Surrogate-model predictions

[ML-HSE06] m-hafnium dioxide, S_{O}–Y_{Hf} center (remark: shallow levels aren't counted): E_CBM - E(3+/+) = 3.99 eV
[estimated HSE06] β-Ga2O3 in C2/m, F on O's site next to Na on Ga's site: complex binding energy (isolated defects minus complex) for Fermi level at the host's own trapped hole's level = 0.57 eV
[ML-HSE06] wurtzite AlN in P63mc, Sn on Al's site next to interstitial K (remark: shallow levels aren't counted): E(−/2−) - E_VBM = 5.49 eV
[ML-estimated HSE06] sinoite (disilicon dinitride oxide), N_{O}–Va_{Si} center: complex binding energy (isolated defects minus complex) for N_{O}^{-} + Va_{Si}^{4-} ⇌ (N_{O}-Va_{Si})^{5-} = -2.09 eV
[ML-estimated HSE06] zinc blende ZnS in F-43m, Cl_{S}–Fe_{Zn} center (remark: shallow levels aren't counted): E(+/0) - E_VBM = 2.67 eV
[estimated HSE06] alpha-quartz SiO2 in P3221, C on O's site next to Te on O's site: complex binding energy (isolated defects minus complex) for C_{O}^{-} + Te_{O}^{0} ⇌ (C_{O}-Te_{O})^{-} = 1.43 eV
[ML-predicted HSE06] cubic indium sesquioxide, Hf_{In}–W_{In} center (remark: shallow levels aren't counted): E(4+/3+) - E_VBM = 2.22 eV
[surrogate HSE06] 2H-molybdenum(IV) sulfide in P63/mmc, Be_{i}–Cu_{i} center: complex binding energy (isolated defects minus complex) for neutral defects = 0.86 eV
[ML-HSE06] zinc-blende GaAs in F-43m, Li on Ga's site next to Sn on Ga's site: complex binding energy (isolated defects minus complex) for Fermi energy at the valence band edge = 0.29 eV
[surrogate HSE06] Ge (germanium), Au_{Ge}–O_{i} center: complex binding energy (isolated defects minus complex) for Au_{Ge}^{0} + O_{i}^{0} ⇌ (Au_{Ge}-O_{i})^{0} = 0.45 eV
[ML-HSE06] monoclinic ordered Hf0.5Zr0.5O2 in Pc, Cr_{i}–O_{i} center, modeled as an ordered alloy (remark: shallow levels aren't counted): E(−/2−) - E_VBM = 4.09 eV
[estimated r²SCAN] ZnO (zinc(II) oxide), interstitial S diffusion, charge state +4: migration barrier = 1.59 eV
[estimated HSE06] diamond cubic Si in Fd-3m, Pd on Si's site next to Se on Si's site: complex binding energy (isolated defects minus complex) for neutral defects = 1.53 eV
[ML-predicted HSE06] baddeleyite (zirconium oxide), Ge_{Zr}–Lu_{Zr} center: complex binding energy (isolated defects minus complex) for Ge_{Zr}^{0} + Lu_{Zr}^{-} ⇌ (Ge_{Zr}-Lu_{Zr})^{-} = 0.22 eV
[ML-predicted HSE06] wurtzite beryllia in P63mc, Fe_{Be}–C_{i} center: complex binding energy (isolated defects minus complex) for Fe_{Be}^{+} + C_{i}^{4+} ⇌ (Fe_{Be}-C_{i})^{5+} = -2.84 eV
[ML-predicted HSE06] MgO (magnesia), Cr_{i}–Li_{i} center (remark: shallow levels aren't counted): E(3+/2+) - E_VBM = 2.75 eV